ML-DFT-r2SCAN gives W$_{68}$Al$_{25}$P$_7$ amorphous alloy (remark: a learned potential made the glass) a material density of 14.27 g/cm³.
ML-r2SCAN+rVV10 gives a-Se$_{44}$Ag$_{42}$Te$_{14}$ (remark: a learned potential made the glass) a material density of 6.87 g/cm³.
ML-r2SCAN+rVV10 predicts that a-Se$_{51}$Sb$_{42}$P$_7$ (remark: a learned potential made the glass) has a material density of 5.15 g/cm³.
ML-r2SCAN+rVV10 predicts that amorphous B43Hf42Ca15 oxide (remark: a learned potential made the glass) has a material density of 5.73 g/cm³.
ML-r2SCAN+rVV10 predicts that amorphous Ge35As11Sb9Te45 (remark: a learned potential made the glass) has a material density of 5.49 g/cm³.
ML-r2SCAN+rVV10 gives a-Si$_{0.6}$Ba$_{0.4}$O$_{0.33}$N$_{0.85}$ (remark: a learned potential made the glass) a material density of 4.25 g/cm³.
ML-r2SCAN+rVV10 gives a-Bi$_2$O$_3$-ZnO (molar ratio 33.3:66.7) (remark: a learned potential made the glass) a material density of 7.47 g/cm³.
ML-r2SCAN+rVV10 predicts that amorphous Zr74Mg26 oxide (remark: a learned potential made the glass) has a material density of 5.04 g/cm³.
ML-r2SCAN+rVV10 predicts that a-Y$_2$O$_3$-ZrO$_2$-Ta$_2$O$_5$ (molar ratio 36.6:47.3:16) (remark: a learned potential made the glass) has a material density of 6.08 g/cm³.
ML-r2SCAN+rVV10 predicts that a-S$_{45}$Se$_{26}$Te$_{15}$As$_{14}$ (remark: a learned potential made the glass) has a material density of 3.70 g/cm³.
ML-DFT-r2SCAN predicts that Fe$_{64}$P$_{29}$B$_7$ amorphous alloy (remark: a learned potential made the glass) has a material density of 6.63 g/cm³.
ML-r2SCAN+rVV10 predicts that a-Ta$_2$O$_5$-GeO$_2$ (26.1 mol% GeO$_2$, balance Ta$_2$O$_5$) (remark: a learned potential made the glass) has a material density of 6.99 g/cm³.
ML-r2SCAN+rVV10 gives amorphous Si95Zr5 oxynitride with 48% N (remark: a learned potential made the glass) a material density of 2.87 g/cm³.
ML-r2SCAN+rVV10 gives a-Zr$_{0.72}$Pb$_{0.28}$O$_{1.05}$N$_{0.45}$ (remark: a learned potential made the glass) a material density of 6.29 g/cm³.
ML-r2SCAN+rVV10 gives amorphous Hf61Sc39 oxide (remark: a learned potential made the glass) a material density of 7.56 g/cm³.
ML-r2SCAN+rVV10 predicts that amorphous K42Zr31Pb27 oxide (remark: a learned potential made the glass) has a material density of 5.39 g/cm³.
ML-r2SCAN+rVV10 gives amorphous Ta$_2$O$_5$-doped HfO$_2$ (2 mol% Ta$_2$O$_5$) (remark: a learned potential made the glass) a material density of 9.50 g/cm³.
ML-r2SCAN+rVV10 gives a-Se$_{61}$Te$_{32}$As$_7$ (remark: a learned potential made the glass) a material density of 4.86 g/cm³.
ML-r2SCAN+rVV10 predicts that amorphous Zr39Ti26Al18Lu17 oxide (remark: a learned potential made the glass) has a material density of 5.45 g/cm³.
ML-r2SCAN+rVV10 predicts that amorphous La84Ta16 oxide (remark: a learned potential made the glass) has a material density of 6.63 g/cm³.
ML-r2SCAN+rVV10 predicts that amorphous Si56Li30Ge14 oxide (remark: a learned potential made the glass) has a material density of 2.63 g/cm³.
ML-r2SCAN+rVV10 predicts that a-YO$_{0.4}$N$_{0.74}$ (remark: a learned potential made the glass) has a material density of 4.99 g/cm³.
ML-r2SCAN+rVV10 predicts that a-Hf$_{0.7}$Si$_{0.3}$O$_{1.74}$N$_{0.17}$ (remark: a learned potential made the glass) has a material density of 7.43 g/cm³.
ML-r2SCAN+rVV10 gives amorphous Hf65Ba28Si7 oxide (remark: a learned potential made the glass) a material density of 7.48 g/cm³.
ML-r2SCAN+rVV10 gives Sn$_{62}$Sb$_{32}$As$_6$ amorphous alloy (remark: a learned potential made the glass) a material density of 6.28 g/cm³.
ML-r2SCAN+rVV10 gives a-Si$_{0.68}$Ba$_{0.22}$Al$_{0.1}$O$_{1.35}$N$_{0.26}$ (remark: a learned potential made the glass) a material density of 3.35 g/cm³.
ML-r2SCAN+rVV10 gives a-Ta$_2$O$_5$-HfO$_2$-BaO (20.5 mol% HfO$_2$ and 8.5 mol% BaO, balance Ta$_2$O$_5$) (remark: a learned potential made the glass) a material density of 7.66 g/cm³.
ML-r2SCAN+rVV10 gives a-Hf$_{0.58}$Ta$_{0.24}$Zr$_{0.18}$O$_{1.96}$N$_{0.1}$ (remark: a learned potential made the glass) a material density of 8.53 g/cm³.
ML-r2SCAN+rVV10 predicts that amorphous MgO/Al$_2$O$_3$-doped HfO$_2$ (9.5 mol% MgO and 5.8 mol% Al$_2$O$_3$) (remark: a learned potential made the glass) has a material density of 8.62 g/cm³.
ML-r2SCAN+rVV10 gives a-MgO-Bi$_2$O$_3$ (molar ratio 79.5:20.5) (remark: a learned potential made the glass) a material density of 5.77 g/cm³.
ML-r2SCAN+rVV10 predicts that a-HfO$_2$-SiO$_2$-Ta$_2$O$_5$ (molar ratio 68:30.5:1.5) (remark: a learned potential made the glass) has a material density of 7.14 g/cm³.
ML-r2SCAN+rVV10 predicts that Sn$_{84}$Ge$_8$As$_8$ amorphous alloy (remark: a learned potential made the glass) has a material density of 5.98 g/cm³.